Calculated results with some random noise added

4H-SiC [P63mc], Ge on Si's site next to S on C's site | approximate DFT-HSE06 | transition level above valence band (+2/+1) 2.75 eV
silicon, substitutional Pt dopant adjacent to a substitutional Bi dopant | approximate DFT-HSE06 | binding energy (positive if they attract) (between neutral defects) 0.68 eV
CaF2 [Fm-3m], O on F's site next to O on F's site | approximate DFT-HSE06 | transition level above valence band (+2/+1) 2.05 eV
gallium arsenide, Zn atom occupying a Ga lattice site adjacent to Ga on the As site | approximate DFT-HSE06 | transition level above valence band (+1/0) 0.1 eV
boron arsenide [F-43m, #216], Cl(i) diffusion, zinc-blende, charge state -1 | approximate DFT-r2SCAN | migration barrier (in all three dimensions) 1.42 eV
zinc oxide, Li atom occupying a Zn lattice site adjacent to a Cu atom occupying a Zn lattice site | approximate DFT-HSE06 (remark: Li_Zn probably holds its hole too weakly here) | binding energy (positive if they attract) (Fermi level at the conduction band's bottom) -0.14 eV
rhombohedral lanthanum aluminate, vacant Al site adjacent to a N atom occupying an O lattice site | approximate DFT-HSE06 | transition level above valence band (+2/+1) 2.06 eV
aluminum nitride, Mg atom occupying an Al lattice site adjacent to a Ge atom occupying an Al lattice site | approximate DFT-HSE06 | transition level above valence band (+1/0) 0.02 eV
hexagonal lanthanum oxide [P-3m1, #164], Zr atom occupying a La lattice site adjacent to an Y atom occupying a La lattice site | approximate DFT-HSE06 (remark: a level of Zr_La(0) may be missing) | binding energy (positive if they attract) (between neutral defects) 0.25 eV
diamond-cubic Ge [Fd-3m], C on Ge's site next to In on Ge's site | approximate DFT-HSE06 | binding energy (positive if they attract) (Fermi level at the conduction band's bottom) 0.56 eV
aluminum, vacancy-mediated Ge diffusion on the Al sublattice | approximate DFT-r2SCAN | migration barrier (in all three dimensions) 0.66 eV
HfZrO4 [Pc], La on Hf's site next to a vacancy of O, an ordered alloy | approximate DFT-HSE06 | transition level below conduction band (+1/0) 1.7 eV
m-hafnium oxide, Sn atom occupying a Hf lattice site adjacent to a Nb atom occupying a Hf lattice site | approximate DFT-HSE06 | binding energy (positive if they attract) (Nb_Hf(0) + Sn_Hf(0) → Nb_Hf–Sn_Hf(0)) -0.12 eV
molybdenite (molybdenum disulfide) [P63/mmc, #194], O atom occupying a S lattice site adjacent to a Cl atom occupying a S lattice site | approximate DFT-HSE06 | transition level above valence band (+1/0) 0.58 eV
WSe2 [P63/mmc], Si migration by the interstitial mechanism, bulk 2H, charge 0 | approximate DFT-r2SCAN | migration barrier (within the (0 0 1) plane) 1.27 eV
C [Fd-3m], Si on C's site next to a vacancy of C | approximate DFT-HSE06 | binding energy (positive if they attract) (Si_C(0) + v_C(0) → Si_C–v_C(0)) 4.81 eV